Q: What does ML-r2SCAN+rVV10 give for C2H6BrAgN7 (P21/c, monoclinic)?
A: The ΘD is 234 K.

Q: What does ML-r²SCAN give for AgRhSm (Pnma, orthorhombic)?
A: The ΘD is 213 K.

Q: What does ML-r2SCAN+U give for NiO4Zr (Cmmm, orthorhombic)?
A: The ΘD is 616 K.

Q: What does ML-r²SCAN give for Th8Sn7PdRh8 (P2/m)?
A: The ΘD is 234 K.